Estimated by a model fitted to DFT

crystal & functional & work of separation W$_{sep}$ [J/m²] \\
\hline
LaAlO$_3$ (11$\bar{2}$0) (R$\bar{3}$c)/GaN (110) (F$\bar{4}$3m) interface & surrogate r2SCAN+rVV10 & 2.42 \\